Surrogate-model predictions

A nearest-neighbor Mn(i)–Sn(Ge) pair in germanium (Ge) was studied in ML-HSE06 hybrid DFT (remark: shallow levels aren't counted), where its ε(+1/0) − E_v equals 0.64 eV.

Within ML-estimated HSE06 hybrid DFT, a nearest-neighbor Zn(Al)–B(Al) pair in rhombohedral lanthanum aluminium oxide (R-3c, no. 167) (remark: shallow levels aren't counted) is found to have an ε(+1/0) − E_v of 0.66 eV.

Within ML-HSE06 hybrid DFT, a nearest-neighbor N(S)–Al(Mo) pair in 2H-moly disulfide (P6_3/mmc, no. 194) (remark: shallow levels aren't counted) is found to have an ε(−2/−3) − E_v of 1.06 eV.

A nearest-neighbor F(i)–P(B) pair in zinc-blende boron monoarsenide was studied in ML-HSE06 hybrid DFT (remark: shallow levels aren't counted), where its ε(+1/0) − E_v equals 1.44 eV.

P on In's site next to interstitial K in zinc-blende InP (F-43m) was studied in ML-HSE06 hybrid DFT (remark: shallow levels aren't counted), where its ε(+3/+2) − E_v equals 0.53 eV.

Within surrogate HSE06 hybrid DFT, a nearest-neighbor La(Ga)–C(O) pair in monoclinic gallium sesquioxide (remark: shallow levels aren't counted) is found to have an ε(+4/+3) − E_v of 2.05 eV.

Within ML-HSE06 hybrid DFT, a nearest-neighbor Ti(Si)–Ga(C) pair in 4H-carborundum (remark: shallow levels aren't counted) is found to have an ε(+2/+1) − E_v of 0.17 eV.

Within ML-estimated HSE06 hybrid DFT, a nearest-neighbor Te(O)–Ga(O) pair in alpha-tin(II) oxide (P4/nmm, no. 129) (remark: shallow levels aren't counted) is found to have an ε(+1/−1) − E_v of 0.56 eV.

Within ML-predicted HSE06 hybrid DFT, a nearest-neighbor Re(Hf)–Ga(Si) pair in hafnium(IV) silicate (HfSiO4) (I4_1/amd, no. 141) (remark: shallow levels aren't counted) is found to have an ε(0/−1) − E_v of 4.37 eV.

C on Si's site next to Sc on Si's site in diamond cubic Si (Fd-3m) was studied in estimated HSE06 hybrid DFT (remark: shallow levels aren't counted), where its ε(0/−1) − E_v equals 0.28 eV.

Sn on Si's site next to interstitial H in β-Si3N4 (P63/m) was studied in ML-predicted HSE06 hybrid DFT (remark: shallow levels aren't counted), where its ε(+1/−1) − E_v equals 2.87 eV.

A nearest-neighbor Se(O)–La(Zr) pair in monoclinic zirconium(IV) oxide (P2_1/c, no. 14) was studied in ML-estimated HSE06 hybrid DFT (remark: shallow levels aren't counted), where its ε(+1/−1) − E_v equals 1.95 eV.

Within ML-estimated HSE06 hybrid DFT, a nearest-neighbor F(N)–C(Ga) pair in gallium mononitride (GaN) (remark: shallow levels aren't counted) is found to have an ε(+3/+1) − E_v of 1.98 eV.

A nearest-neighbor S(O)–Cd(Hf) pair in monoclinic hafnium(IV) oxide (P2_1/c, no. 14) was studied in ML-predicted HSE06 hybrid DFT (remark: shallow levels aren't counted), where its ε(+4/+2) − E_v equals 1.36 eV.

A nearest-neighbor K(i)–Mg(Ti) pair in rutile titanium(IV) oxide was studied in ML-predicted HSE06 hybrid DFT (remark: shallow levels aren't counted), where its ε(+1/−1) − E_v equals 0.43 eV.

An interstitial vanadium atom paired with Sb on the Zn site in zinc monoxide (ZnO) was studied in surrogate HSE06 hybrid DFT (remark: shallow levels aren't counted), where its ε(+5/+4) − E_v equals 0.78 eV.

La on Y's site next to Si on Y's site in cubic Y2O3 (Ia-3) was studied in estimated HSE06 hybrid DFT (remark: shallow levels aren't counted), where its ε(+2/+1) − E_v equals 0.68 eV.

A nearest-neighbor Na(i)–N(i) pair in A-type lanthanum sesquioxide was studied in ML-predicted HSE06 hybrid DFT (remark: shallow levels aren't counted), where its ε(0/−2) − E_v equals 5.16 eV.

A nearest-neighbor Li(i)–H(i) pair in ordered Hf0.5Zr0.5O2 (Pc, no. 7) (long-range-ordered alloy) was studied in ML-HSE06 hybrid DFT (remark: shallow levels aren't counted), where its ε(+2/0) − E_v equals 3.76 eV.

A Cu interstitial defect neighboring substitutional Cu on the B site in h-BN (P63/mmc, hexagonal) was studied in surrogate HSE06 hybrid DFT (remark: shallow levels aren't counted), where its ε(0/−1) − E_v equals 2.45 eV.

Within surrogate HSE06 hybrid DFT, Be on Sn's site next to Mg on Sn's site in rutile SnO2 (P42/mnm) (remark: shallow levels aren't counted) is found to have an ε(−1/−2) − E_v of 1.59 eV.

Within surrogate HSE06 hybrid DFT, Ga on Al's site next to Sr on Al's site in zinc-blende AlAs (F-43m) (remark: shallow levels aren't counted) is found to have an ε(+1/0) − E_v of 0.3 eV.

Within ML-predicted HSE06 hybrid DFT, a nearest-neighbor H(i)–Cl(C) pair in carbon (C) (Fd-3m, no. 227) (remark: shallow levels aren't counted) is found to have an ε(+1/0) − E_v of 3.37 eV.

A nearest-neighbor S(O)–As(O) pair in α-quartz germanium(IV) oxide (P3_121, no. 152) was studied in ML-predicted HSE06 hybrid DFT (remark: shallow levels aren't counted), where its ε(0/−1) − E_v equals 3.63 eV.

Within estimated HSE06 hybrid DFT, Ge on In's site next to S on O's site in InGaZnO4 (P2/m) (an ordered alloy) (remark: shallow levels aren't counted) is found to have an ε(+5/+3) − E_v of 0.28 eV.

A nearest-neighbor O(i)–C(i) pair in α-aluminum(III) oxide was studied in estimated HSE06 hybrid DFT (remark: shallow levels aren't counted), where its ε(−2/−4) − E_v equals 6.11 eV.

C on Si's site next to interstitial Li in zinc-blende SiGe (F-43m) (an ordered alloy) was studied in ML-predicted HSE06 hybrid DFT (remark: shallow levels aren't counted), where its ε(+1/−1) − E_v equals 1.09 eV.

A nearest-neighbor K(i)–Lu(Si) pair in α-quartz silicon(IV) oxide (P3_221, no. 154) was studied in ML-predicted HSE06 hybrid DFT (remark: shallow levels aren't counted), where its ε(0/−2) − E_v equals 7.32 eV.

Within ML-estimated HSE06 hybrid DFT, a nearest-neighbor W(Cu)–Ca(Cu) pair in cuprite (red copper oxide) (remark: shallow levels aren't counted) is found to have an ε(+2/+1) − E_v of 1 eV.

A nearest-neighbor Na(i)–Zn(Se) pair in zinc monoselenide (ZnSe) was studied in surrogate HSE06 hybrid DFT (remark: shallow levels aren't counted), where its ε(0/−1) − E_v equals 2.41 eV.

A nearest-neighbor V(Ga)–Ca(Ga) pair in gallium monoarsenide (GaAs) was studied in estimated HSE06 hybrid DFT (remark: shallow levels aren't counted), where its ε(0/−1) − E_v equals 0.42 eV.